These calculated values have been blurred a little, so none is exact.

Next is an In0.1875Al0.1875Ga0.625As0.3125Sb0.6875/In0.5Al0.0625Ga0.4375Sb heterostructure on GaSb(001), where approximate HSE06 with spin–orbit coupling puts the valence band discontinuity ΔE_v (positive if higher in the first layer) at about -0.1 eV.
Property: valence band discontinuity ΔE_v (positive if higher in the first layer); system: a GaSb/AlGaSb (68.75% Al) heterostructure on InAs(001); approximate HSE06 with spin–orbit coupling value: about 0.3 eV.
With the approximate HSE06 with spin–orbit coupling functional, the valence band discontinuity ΔE_v (positive if higher in the first layer) for a GaN/In0.125Al0.6875Ga0.1875N heterostructure on ZnO(10−10) (remark: this method failed a lab check: barrier for holes) works out to -0.1 eV.
If you need the valence band discontinuity ΔE_v (positive if higher in the first layer) for a GaAsSb (18.75% Sb)/InGaAs (18.75% In) heterostructure on GaAs0.8125Sb0.1875(001), approximate HSE06 with spin–orbit coupling gives about 0.3 eV.
The entry for a β-(Al0.25Ga0.75)2O3/β-Al0.75In0.25GaO3 heterostructure on β-Al0.5Ga1.5O3(−201) (remark: this method failed a lab check: barrier for holes) records the approximate dielectric-dependent hybrid with spin–orbit coupling valence band discontinuity ΔE_v (positive if higher in the first layer) as 0.0 eV.
The entry for an InAlP (6.25% In)/AlAsP (31.25% P) heterostructure on GaAs(001) records the approximate HSE06 with spin–orbit coupling valence band discontinuity ΔE_v (positive if higher in the first layer) as -0.47 eV.
